Estimates for ideal, clean interfaces

{"formula": "Ho(0001)/CuS(0001) junction", "xc": "ML-r2SCAN+rVV10", "work of separation [J/m²]": 4.78}
{"formula": "Cmcm ScGe(001) on Pnma MoO3(100)", "xc": "ML-r2SCAN+rVV10", "remark": "this method failed a lab check: work of separation", "work of separation [J/m²]": 1.67}
{"formula": "Fm-3m RbI(100) on P4/nmm LaSF(001)", "xc": "ML-r2SCAN+rVV10", "work of separation [J/m²]": 0.22}
{"formula": "SrPd5(10-10)/Zn(0001) junction", "xc": "ML-r2SCAN+rVV10", "work of separation [J/m²]": 3.05}
{"formula": "Fe3Al(110)/hexagonal Co(0001) junction", "xc": "ML-r2SCAN+rVV10", "work of separation [J/m²]": 5.07}
{"formula": "Cu(001)/Sr-ended orthorhombic perovskite-type SrZrO3(101)", "xc": "ML-r2SCAN+rVV10", "remark": "this method failed a lab check: a work of adhesion's change between two substrates", "work of separation [J/m²]": 0.98}
{"formula": "CuAu3(100)/Cu6Sn5(100) junction", "xc": "ML-r2SCAN+rVV10", "work of separation [J/m²]": 2.37}
{"formula": "TbMg(100)/Ta2GaC(0001) junction", "xc": "ML-r2SCAN+rVV10", "work of separation [J/m²]": 3.31}
{"formula": "Ta2C(01-11)/Ag(110) junction", "xc": "ML-r2SCAN+rVV10", "work of separation [J/m²]": 2.28}
{"formula": "Sr(10-11)/Cd(0001) junction", "xc": "ML-r2SCAN+rVV10", "work of separation [J/m²]": 1.22}
{"formula": "Pnma YCuS2(100) on P21/c ZrO2(111)", "xc": "ML-r2SCAN+rVV10", "work of separation [J/m²]": 1.05}
{"formula": "ScRh3(100)/NbSi2(10-10) junction", "xc": "ML-r2SCAN+rVV10", "work of separation [J/m²]": 5.35}
{"formula": "I41/amd Sn(101) on R-3m YOF(01-12)", "xc": "ML-r2SCAN+rVV10", "remark": "this method failed a lab check: work of separation", "work of separation [J/m²]": 0.55}
{"formula": "Sc(0001)/fluorite-type PbF2(111)", "xc": "ML-r2SCAN+rVV10", "remark": "this method failed a lab check: a work of adhesion's change between two substrates", "work of separation [J/m²]": 3.16}
{"formula": "Ru(0001)/FeB-type TiSi(210)", "xc": "ML-r2SCAN+rVV10", "remark": "this method has passed no lab check, and failed one on pairs that react", "work of separation [J/m²]": 4.62}
{"formula": "PdGe(101)/Ag2BaSnSe4(010) junction", "xc": "ML-r2SCAN+rVV10", "remark": "this method failed a lab check: work of separation", "work of separation [J/m²]": 0.92}